Surrogate-model predictions

Q: What does estimated HSE06 give for the Zr_Hf-Fe_i pair in monoclinic HfO2 (remark: shallow levels aren't counted)?
A: The +1/0 ionization level above the VBM is 3.59 eV.

Q: What does estimated HSE06 give for As substituting Si and migrating via a Si vacancy in charge state 0 in SiC (4H)?
A: The migration barrier is 5.1 eV.

Q: What does surrogate HSE06 give for the H_i defect and Ba occupying one Ga site on neighbouring sites in wurtzite GaN (remark: shallow levels aren't counted)?
A: The (+1/0) level measured from the valence band maximum is 0.54 eV.

Task: estimate the ML-estimated HSE06 result for phosphorus replacing a germanium atom beside a Mg_Ge substitution in α-quartz GeO2 in P3121.
Answer: pair binding energy (Mg_Ge(-1) + P_Ge(+1) → Mg_Ge–P_Ge(0)) 1.45 eV

Q: What does ML-estimated r2SCAN give for C migration by the vacancy mechanism in ZrO2 in P42/nmc (tetragonal, on O's site, paired with a vacancy of O, charge -2)?
A: The migration barrier is 2.63 eV.

Q: What does ML-HSE06 give for a complex of Ti occupying one O site and the Zr_Ti substitutional defect at nearest-neighbour separation in rutile TiO2 (remark: shallow levels aren't counted)?
A: The position of the +1/0 level above the VBM is 2.97 eV.

Q: What does surrogate HSE06 give for Ga occupying one Si site and a single Be atom replacing Si side by side in alpha-quartz SiO2?
A: The energy released by the reaction Be_Si(0) + Ga_Si(0) → Be_Si–Ga_Si(0) is 1.52 eV.

Task: estimate the ML-predicted HSE06 result for Fe on the Al site beside Cl at an O site in theta-Al2O3 in C2/m.
Answer: energy lowering upon pairing, Cl_O(+1) + Fe_Al(-1) → Cl_O–Fe_Al(0) 1.24 eV